Values estimated by a neural network for materials that may not exist (not calculations).

an ML model of a dielectric-dependent hybrid + SOC predicts that Sr0.5Pb0.5Zr0.75Hf0.25O3/PbZrxTi1−xO3 (x = 0.25), strained to BiSc0.75In0.25O3 (001) (remark: this method failed a lab check) has a conduction band step from Sr0.5Pb0.5Zr0.75Hf0.25O3 to PbZr0.25Ti0.75O3 of -1.64 eV.
an ML model of a dielectric-dependent hybrid + SOC predicts that β-(AlxGa1−x)2O3 (x = 0.375)/β-Al0.5In0.25Ga1.25O3, strained to β-Al0.25In0.5Ga1.25O3 (−201) (remark: this method failed a lab check) has a conduction band step from β-Al0.75Ga1.25O3 to β-Al0.5In0.25Ga1.25O3 of -0.22 eV.
an ML model of a dielectric-dependent hybrid + SOC predicts that BaZrxSn1−xO3 (x = 0.5)/BaZrO3, strained to SrHf0.75Sn0.25O3 (001) (remark: this method failed a lab check) has a conduction band step from BaZr0.5Sn0.5O3 to BaZrO3 of -1.26 eV.
an ML model of a dielectric-dependent hybrid + SOC gives AgNbO3/PbHfO3 on SrTiO3(001) (remark: this method failed a lab check) a conduction band step from AgNbO3 to PbHfO3 of 0.91 eV.
an ML model of a dielectric-dependent hybrid + SOC gives PbZrxHf1−xO3 (x = 0.25)/SrxPb1−xHfO3 (x = 0.5), strained to NaNbO3 (001) (remark: this method failed a lab check) a conduction band step from PbZr0.25Hf0.75O3 to Sr0.5Pb0.5HfO3 of 0.85 eV.
an ML model of a dielectric-dependent hybrid + SOC predicts that YxBi1−xScO3 (x = 0.5)/PbTixGe1−xO3 (x = 0.25), strained to KTaO3 (001) (remark: this method failed a lab check) has a conduction band step from Y0.5Bi0.5ScO3 to PbTi0.25Ge0.75O3 of -1.64 eV.
an ML model of a dielectric-dependent hybrid + SOC predicts that YScO3/CaSnO3 on SrZr0.75Ti0.25O3(001) (remark: this method failed a lab check) has a conduction band step from YScO3 to CaSnO3 of -2.69 eV.
an ML model of a dielectric-dependent hybrid + SOC gives BaxPb1−xTiO3 (x = 0.5)/BaTiO3, strained to Ba0.5Pb0.5TiO3 (001) (remark: this method failed a lab check) a conduction band step from Ba0.5Pb0.5TiO3 to BaTiO3 of 0.04 eV.